Surrogate-model predictions for known or invented materials (not first-principles results):

Compound & Space group & Case & Theory & Remark & Result \\
\hline
IrFe$_8$(20$\bar{2}$1) surface & P6/mmm, #191 & - & ML-r2SCAN meta-GGA & - & surface energy 2.50 J/m2 \\
LaZnZr & P4$_2$/mmc, #131 & - & ML-r2SCAN meta-GGA & - & resistivity at 300 K 80 μΩ cm \\
non-crystalline tantalum niobium zirconium hafnium oxide (Ta$_{0.56}$Nb$_{0.19}$Zr$_{0.16}$Hf$_{0.09}$O$_{2.375}$) & - & - & ML-r2SCAN with HSE06's shift & a learned potential made the glass; this method failed a lab check & predicted Tauc gap 4.47 eV \\
TiCu7S5 & P31m & (11-22) surface & ML-RPBE & - & adsorption energy of H by RPBE 0.15 eV \\